# Values estimated by a neural network for known or invented materials (not calculations)

Within ML-r2SCAN, Be3Cu6Ge2S12Sn (P2, monoclinic) is found to have a reflectance below the gap of 0.227.
Within ML-r2SCAN and r2SCAN+rVV10, vacancy-ordered double perovskite Br6Cs2Ti is found to have a reflectance below the gap of 0.103.
Within ML-HSE06, Ba3Co2CuO8 (P63/mmc, hexagonal) is found to have a reflectance below the gap of 0.181.
Within ML-HSE06, CoGe4MoO12 (C2/c) is found to have a reflectance below the gap of 0.115.
Within ML-HSE06, AgGa2Rb2S7Sb (P21, monoclinic) is found to have a reflectance below the gap of 0.125.
Within ML-HSE06, F3La (Cc, monoclinic) is found to have a reflectance below the gap of 0.0532.
Mg9S19Sr4Zn6 (Cc, monoclinic) was studied in ML-HSE06, where its reflectance below the gap equals 0.123.
Within ML-r2SCAN+U and HSE06, Ba2CrMoO6 (I4/mmm, tetragonal) is found to have a reflectance below the gap of 0.161.
Within ML-r2SCAN, AsB5C3 (P63mc, hexagonal) is found to have a reflectance below the gap of 0.233.
Within ML-r2SCAN and r2SCAN+rVV10, Cs2S2 (P-62m) is found to have a reflectance below the gap of 0.078.
Er3GaS6 (Cmc21) was studied in ML-HSE06, where its reflectance below the gap equals 0.171.
Within ML-HSE06, Cu2ZnGeSe2S2 (Fmm2) is found to have a reflectance below the gap of 0.218.
F3H3NSc (P-1, triclinic) was studied in ML-HSE06, where its reflectance below the gap equals 0.0399.
Within ML-HSE06, GeNO3P (P1, triclinic) is found to have a reflectance below the gap of 0.0648.
Ba2GaNaO4 (P21/m, monoclinic) was studied in ML-r2SCAN and r2SCAN+rVV10, where its reflectance below the gap equals 0.092.
Within ML-HSE06, Cu6TaVS8 (P-4m2) is found to have a reflectance below the gap of 0.161.
CdGa2Se2S2 (C2) was studied in ML-HSE06, where its reflectance below the gap equals 0.166.
S2Se4Si3Te6Zn6 (P21/m, monoclinic) was studied in ML-HSE06, where its reflectance below the gap equals 0.189.
Within ML-HSE06, PbAs2O4 (C2/m) is found to have a reflectance below the gap of 0.113.
IMg2O4P (P21/c, monoclinic) was studied in ML-HSE06, where its reflectance below the gap equals 0.068.
O4Sb2Sr (C2/m, monoclinic) was studied in ML-r2SCAN and r2SCAN+rVV10, where its reflectance below the gap equals 0.112.
F12NaOs2 (P-1, triclinic) was studied in ML-r2SCAN+rVV10 and HSE06, where its reflectance below the gap equals 0.0461.
CaCr2Se4 (P2/m, monoclinic) was studied in ML-r2SCAN and HSE06, where its reflectance below the gap equals 0.226.
Bi3NbO7 (P-1, triclinic) was studied in ML-HSE06, where its reflectance below the gap equals 0.166.
Within ML-HSE06, BBr2Ni2O3Rb (R32, rhombohedral) is found to have a reflectance below the gap of 0.0661.
GaLiS2 (I-42d, tetragonal) was studied in ML-r2SCAN, where its reflectance below the gap equals 0.131.
O2TeTmY (P21/m, monoclinic) was studied in ML-r2SCAN, where its reflectance below the gap equals 0.173.
Within ML-HSE06, Ac2O7Si2 (P-1, triclinic) is found to have a reflectance below the gap of 0.078.
Within ML-HSE06, CdGe2Na2S6 (Cc, monoclinic) is found to have a reflectance below the gap of 0.119.
AgF9Mn2 (C2, monoclinic) was studied in ML-r2SCAN+U and HSE06, where its reflectance below the gap equals 0.080.
AcNaO2 (C2/c, monoclinic) was studied in ML-r2SCAN, where its reflectance below the gap equals 0.094.
BaBi3O15Sr2V3 (P21/c, monoclinic) was studied in ML-r2SCAN, where its reflectance below the gap equals 0.122.